Predictions of a model fitted to DFT:

Compound & Space group & Method & Unscreened plasma energy of free electrons [eV] \\
\hline
S1 Sc6 Te2 & #12 & ML-r2SCAN+rVV10 & 2.3 \\